# Neural-network predictions for known or invented materials (not calculations)

ML-r²SCAN run on Ba4MgMo (space group P4/mmm) finished: elastic modulus c13 = 8 GPa
ML-r²SCAN run on AsNb3 (space group P2/m) finished: elastic modulus c13 = 131 GPa